Surrogate-model predictions

crystal & theory & remark & work of separation [J/m^2] \\
\hline
P63/mmc Ru(10-10) on P6/mmm HfB2(11-20) & surrogate r2SCAN+rVV10 & - & 4.9 \\
Fm-3m TiC(100) on P6/mmm SrPd5(10-10) & surrogate r2SCAN+rVV10 & - & 2.4 \\
Cmcm ZrSi2(010) on Im-3m V(100) & surrogate r2SCAN+rVV10 & - & 4.8 \\
Pca21 HfO2(100) on P4/nmm Ba2OTe(001) & surrogate r2SCAN+rVV10 & - & 0.9 \\
P63/mmc Co(10-10) on Cmcm YGe3(001) & surrogate r2SCAN+rVV10 & - & 3.1 \\
R-3c AlF3(11-20) on P3121 GeO2(10-11) & surrogate r2SCAN+rVV10 & - & 1.3 \\
P-43m Cu3NbS4(100) on I41/amd TiO2(112) & surrogate r2SCAN+rVV10 & - & 0.5 \\
R-3m Ba3V2O8(0001) on P-3m1 MgBr2(0001) & surrogate r2SCAN+rVV10 & - & 0.2 \\
Pm-3m Pd3Sn(110) on I-42d AgGaS2(101) & surrogate r2SCAN+rVV10 & this method failed a lab check: work of separation & 1.6 \\
CuZn(110)/TiSi2(111) (C49 structure) & surrogate r2SCAN+rVV10 & this method has passed no lab check, and failed one on pairs that react & 2.3 \\
I41/amd Sn(100) on P6/mmm SrAg5(0001) & surrogate r2SCAN+rVV10 & - & 1.6 \\
Ru(0001) on Ti-ended Ti2AlN(0001) (211 MAX structure) & surrogate r2SCAN+rVV10 & this method has passed no lab check, and failed one on pairs that react & 5.9 \\
Fm-3m ThN(111) on R-3c Ga2O3(0001) & surrogate r2SCAN+rVV10 & this method failed a lab check: work of separation & 2.9 \\
R3m NiS(11-20) on Fd-3m YRh2(111) & surrogate r2SCAN+rVV10 & - & 3.3 \\
Cmce FeSi2(201) on I41/amd ScVO4(110) & surrogate r2SCAN+rVV10 & - & 1.1 \\
Pm-3n Mo3Si(110) on Fddd Ag2SeO4(011) & surrogate r2SCAN+rVV10 & this method failed a lab check: work of separation & 3.3 \\